These calculated values have been blurred a little, so none is exact.

The predicted partition energy (inside Si0.75Ge0.25 less inside Si) for Mg substituting for Ge or Si at the Si0.75Ge0.25/Si(001) heterointerface (1.69×10¹⁴ per cm²) (remark: the alloy is an ordered stand-in), using approximate DFT-r2SCAN, is about -0.3 eV.
The partition energy (inside Si0.5Ge0.5 less inside Si) that approximate DFT-r2SCAN assigns to interstitial chlorine at the interface of Si0.5Ge0.5 grown on (111)-oriented silicon (1.95×10¹⁴ per cm²) (remark: the alloy is an ordered stand-in) is about -0.25 eV.
Question: For C_Ge or C_Si at the Ge/Si(110) interface (1.59×10¹⁴ per cm²), what is the partition energy (inside Ge less inside Si) in approximate DFT-HSE06? Answer: about 0.1 eV.
The approximate DFT-r2SCAN prediction for the partition energy (inside Si0.5Ge0.5 less inside Si) of Br as an interstitial at the interface of Si0.5Ge0.5 on Si(111) (1.95×10¹⁴ per cm²) (remark: another sort of site lies lower; the alloy is an ordered stand-in) is about -0.29 eV.
